{"compound": "junction between β-Al0.75In0.5Ga0.75O3 and β-AlGaO3 grown on β-Al1.25In0.25Ga0.5O3(010)", "method": "an ML model of a dielectric-dependent hybrid+SOC", "remark": "this method failed a lab check", "conduction band discontinuity ΔEc (positive if higher in β-AlGaO3) [eV]": 1.23}
{"compound": "SrZr0.75Ti0.25O3/Ba0.5Pb0.5HfO3 on Ba0.5Pb0.5SnO3(001)", "method": "an ML model of a dielectric-dependent hybrid+SOC", "remark": "this method failed a lab check", "conduction band discontinuity ΔEc (positive if higher in Ba0.5Pb0.5HfO3) [eV]": 0.33}
{"compound": "junction between LaSc0.25Al0.75O3 and Na0.5K0.5SbO3 grown on KTaO3(001)", "method": "an ML model of a dielectric-dependent hybrid+SOC", "remark": "this method failed a lab check", "conduction band discontinuity ΔEc (positive if higher in K0.5Na0.5SbO3) [eV]": -4.04}
{"compound": "junction between β-Al0.75In0.5Ga0.75O3 and β-Ga1.75In0.25O3 grown on β-Al1.5Ga0.5O3(001)", "method": "an ML model of a dielectric-dependent hybrid+SOC", "remark": "this method failed a lab check", "conduction band discontinuity ΔEc (positive if higher in β-In0.25Ga1.75O3) [eV]": -0.15}
{"compound": "junction between Sr0.5Ba0.5ZrO3 and SrZrO3 grown on SrSnO3(001)", "method": "an ML model of a dielectric-dependent hybrid+SOC", "remark": "this method failed a lab check", "conduction band discontinuity ΔEc (positive if higher in SrZrO3) [eV]": 0.32}
{"compound": "junction between AgNbO3 and PbZrO3 grown on LaAl0.5Ga0.5O3(001)", "method": "an ML model of a dielectric-dependent hybrid+SOC", "remark": "this method failed a lab check", "conduction band discontinuity ΔEc (positive if higher in PbZrO3) [eV]": 1.18}
{"compound": "junction between β-Ga1.75In0.25O3 and β-AlGa0.5In0.5O3 grown on β-Al0.5In0.25Ga1.25O3(−201)", "method": "an ML model of a dielectric-dependent hybrid+SOC", "remark": "this method failed a lab check", "conduction band discontinuity ΔEc (positive if higher in β-AlIn0.5Ga0.5O3) [eV]": 0.36}
{"compound": "junction between Bi0.5Y0.5GaO3 and NaSbO3 grown on NdScO3(001)", "method": "an ML model of a dielectric-dependent hybrid+SOC", "remark": "this method failed a lab check", "conduction band discontinuity ΔEc (positive if higher in NaSbO3) [eV]": -2.63}
{"compound": "junction between SrGeO3 and NaSbO3 grown on SrTiO3(001)", "method": "an ML model of a dielectric-dependent hybrid+SOC", "remark": "this method failed a lab check", "conduction band discontinuity ΔEc (positive if higher in NaSbO3) [eV]": 0.26}
{"compound": "junction between PbSnO3 and LaY0.25Sc0.75O3 grown on Ba0.5Sr0.5Zr0.5Ti0.5O3(001)", "method": "an ML model of a dielectric-dependent hybrid+SOC", "remark": "this method failed a lab check", "conduction band discontinuity ΔEc (positive if higher in LaSc0.75Y0.25O3) [eV]": 2.79}
{"compound": "junction between YLu0.25Ga0.75O3 and Y0.5La0.5ScO3 grown on KTaO3(001)", "method": "an ML model of a dielectric-dependent hybrid+SOC", "remark": "this method failed a lab check", "conduction band discontinuity ΔEc (positive if higher in La0.5Y0.5ScO3) [eV]": 0.45}
{"compound": "K0.5Na0.5Ta0.5Nb0.5O3/Ca0.5Pb0.5SnO3 on CaSnO3(001)", "method": "an ML model of a dielectric-dependent hybrid+SOC", "remark": "this method failed a lab check", "conduction band discontinuity ΔEc (positive if higher in Ca0.5Pb0.5SnO3) [eV]": 0.75}
{"compound": "PbTiO3/Ba0.5Sr0.5Sn0.75Ge0.25O3 on Ba0.5Ca0.5Hf0.5Ti0.5O3(001)", "method": "an ML model of a dielectric-dependent hybrid+SOC", "remark": "this method failed a lab check", "conduction band discontinuity ΔEc (positive if higher in Ba0.5Sr0.5Sn0.75Ge0.25O3) [eV]": -0.61}
{"compound": "SrZrO3/KTaO3 on BiScO3(001)", "method": "an ML model of a dielectric-dependent hybrid+SOC", "remark": "this method failed a lab check", "conduction band discontinuity ΔEc (positive if higher in KTaO3) [eV]": -1.86}
{"compound": "K0.5Ag0.5TaO3/Sr0.5Pb0.5SnO3 on SrTiO3(001)", "method": "an ML model of a dielectric-dependent hybrid+SOC", "remark": "this method failed a lab check", "conduction band discontinuity ΔEc (positive if higher in Sr0.5Pb0.5SnO3) [eV]": 0.28}
{"compound": "SrTiO3/BiAl0.25Sc0.75O3 on GdScO3(001)", "method": "an ML model of a dielectric-dependent hybrid+SOC", "remark": "this method failed a lab check", "conduction band discontinuity ΔEc (positive if higher in BiAl0.25Sc0.75O3) [eV]": 0.58}
{"compound": "junction between β-Al0.25In0.5Ga1.25O3 and β-In0.25Al0.75GaO3 grown on β-Al0.25Lu1.75O3(010)", "method": "an ML model of a dielectric-dependent hybrid+SOC", "remark": "this method failed a lab check", "conduction band discontinuity ΔEc (positive if higher in β-Al0.75In0.25GaO3) [eV]": 0.74}
{"compound": "junction between β-AlGaO3 and β-Ga1.25Al0.75O3 grown on β-Al0.5Ga1.5O3(001)", "method": "an ML model of a dielectric-dependent hybrid+SOC", "remark": "this method failed a lab check", "conduction band discontinuity ΔEc (positive if higher in β-Al0.75Ga1.25O3) [eV]": -0.28}
{"compound": "β-Al0.5In0.25Ga1.25O3/β-Al0.75Ga1.25O3 on β-Al0.5In0.5GaO3(001)", "method": "an ML model of a dielectric-dependent hybrid+SOC", "remark": "this method failed a lab check", "conduction band discontinuity ΔEc (positive if higher in β-Al0.75Ga1.25O3) [eV]": 0.36}
{"compound": "junction between β-Ga0.75Al1.25O3 and β-Ga1.75In0.25O3 grown on β-Ga2O3(001)", "method": "an ML model of a dielectric-dependent hybrid+SOC", "remark": "this method failed a lab check", "conduction band discontinuity ΔEc (positive if higher in β-In0.25Ga1.75O3) [eV]": -1.26}
{"compound": "junction between KNbO3 and Ca0.5Sr0.5SnO3 grown on NdGaO3(001)", "method": "an ML model of a dielectric-dependent hybrid+SOC", "remark": "this method failed a lab check", "conduction band discontinuity ΔEc (positive if higher in Sr0.5Ca0.5SnO3) [eV]": 1.52}
{"compound": "junction between β-Ga1.25Al0.75O3 and β-In0.5Al1.5O3 grown on β-Al0.25Ga1.75O3(010)", "method": "an ML model of a dielectric-dependent hybrid+SOC", "remark": "this method failed a lab check", "conduction band discontinuity ΔEc (positive if higher in β-Al1.5In0.5O3) [eV]": -0.01}
{"compound": "junction between β-Al0.25In0.25Ga1.5O3 and β-Ga1.5Al0.5O3 grown on β-Al0.5In0.25Ga1.25O3(001)", "method": "an ML model of a dielectric-dependent hybrid+SOC", "remark": "this method failed a lab check", "conduction band discontinuity ΔEc (positive if higher in β-Al0.5Ga1.5O3) [eV]": 0.34}
{"compound": "junction between SrSn0.25Zr0.75O3 and KNbO3 grown on BaSnO3(001)", "method": "an ML model of a dielectric-dependent hybrid+SOC", "remark": "this method failed a lab check", "conduction band discontinuity ΔEc (positive if higher in KNbO3) [eV]": -2.82}